Estimated by a model fitted to DFT

formula  space group  case  functional  remark  result
diamond cubic Si  Fd-3m  defect pair of Cu at an interstitial site and Co at an interstitial site  ML-predicted HSE  shallow levels aren't counted  (1+/0) thermodynamic transition level above the valence band edge 0.74 eV
polar orthorhombic HfO<sub>2</sub>  Pca2<sub>1</sub>  defect pair of Mn at an interstitial site and a missing O atom  ML-estimated HSE  shallow levels aren't counted  (4+/3+) thermodynamic transition level above the valence band edge 2.18 eV
c-In<sub>2</sub>O<sub>3</sub>  -  defect pair of a substitutional Li impurity at the In site and a substitutional Ag impurity at the In site  ML-predicted HSE  shallow levels aren't counted  (2+/1+) thermodynamic transition level above the valence band edge 0.12 eV
wurtzite AlN  P63mc  Sn on Al's site next to Zr on Al's site  ML-predicted HSE  shallow levels aren't counted  (2+/0) thermodynamic transition level above the valence band edge 3.65 eV
baddeleyite (ZrO<sub>2</sub>)  -  defect pair of a substitutional Sc impurity at the Zr site and a substitutional Li impurity at the Zr site  ML-estimated HSE  shallow levels aren't counted  (1-/2-) thermodynamic transition level above the valence band edge 1.42 eV
4H-SiC  P63mc  Ca on C's site next to interstitial O  estimated HSE  shallow levels aren't counted  (0/1-) thermodynamic transition level above the valence band edge 2.1 eV
wurtzite GaN  P63mc  vacancy of Ga next to a vacancy of Ga  ML-predicted HSE  shallow levels aren't counted  (2+/1+) thermodynamic transition level above the valence band edge 0.35 eV
rhombohedral LaAlO3  R-3c  interstitial H next to interstitial Mn  ML-predicted HSE  shallow levels aren't counted  (4+/3+) thermodynamic transition level above the valence band edge 1.69 eV
alpha-quartz SiO2  P3221  Br on O's site next to K on Si's site  ML-HSE  shallow levels aren't counted  (2+/1+) thermodynamic transition level above the valence band edge 0.57 eV
β-Ga<sub>2</sub>O<sub>3</sub>  -  defect pair of a substitutional Si impurity at the O site and a substitutional Mo impurity at the Ga site  ML-HSE  shallow levels aren't counted  (0/1-) thermodynamic transition level above the valence band edge 3.35 eV
ZrSiO<sub>4</sub>  I4<sub>1</sub>/amd  defect pair of a substitutional C impurity at the O site and a substitutional B impurity at the Si site  surrogate HSE  shallow levels aren't counted  (1-/2-) thermodynamic transition level above the valence band edge 4.47 eV
HfZrO4  Pc  Ag on Hf's site next to As on Zr's site, an ordered alloy  ML-HSE  shallow levels aren't counted  (0/1-) thermodynamic transition level above the valence band edge 1.44 eV